Values estimated by a neural network (not calculations).

ML-r2SCAN+rVV10 with HSE06 band edges predicts that a VSe2 contact to ML BiOCl (remark: this method failed a lab check) has a Schottky barrier to the conduction band of 0.55 eV.
ML-r2SCAN+rVV10 with HSE06 band edges predicts that a TiN(110) contact to ML PtSe2 (remark: this method failed a lab check) has a Schottky barrier to the conduction band of 0.80 eV.
ML-r2SCAN+rVV10 with HSE06 band edges predicts that a Mg(10-10) contact to ML MoSSe (S side down) (remark: this method failed a lab check) has a Schottky barrier to the conduction band of 0.27 eV.
ML-r2SCAN+rVV10 with HSE06 band edges predicts that monolayer TiS3 on Nb2CS2 (remark: this method failed a lab check) has a Schottky barrier to the conduction band of 0.84 eV.
ML-r2SCAN+rVV10 with HSE06 band edges predicts that a Ni(100) contact to ML HfSe2 (remark: this method failed a lab check) has a Schottky barrier to the conduction band of 0.25 eV.
ML-r2SCAN+rVV10 with HSE06 band edges predicts that monolayer TiS3 on Pd(100) (remark: this method failed a lab check) has a Schottky barrier to the conduction band of 0.30 eV.
ML-r2SCAN+rVV10 with HSE06 band edges predicts that a ZrTe2 contact to ML MoSe2 (remark: this method failed a lab check) has a Schottky barrier to the conduction band of 1.16 eV.
ML-r2SCAN+rVV10 with HSE06 band edges predicts that a Mg(10-10) contact to ML HfS2 (remark: this method failed a lab check) has a Schottky barrier to the conduction band of 0.25 eV.
ML-r2SCAN+rVV10 with HSE06 band edges predicts that monolayer h-BN on ZrSiSe (remark: this method failed a lab check) has a Schottky barrier to the conduction band of 3.78 eV.
ML-r2SCAN+rVV10 with HSE06 band edges predicts that a Fe(110) contact to ML TiS3 (remark: this method failed a lab check) has a Schottky barrier to the conduction band of 0.06 eV.
ML-r2SCAN+rVV10 with HSE06 band edges predicts that a Sb(01-12) contact to ML MoSSe (S side down) (remark: this method failed a lab check) has a Schottky barrier to the conduction band of 0.24 eV.
ML-r2SCAN+rVV10 with HSE06 band edges gives a RuO2(110) contact to ML GaSe (remark: this method failed a lab check) a Schottky barrier to the conduction band of 2.09 eV.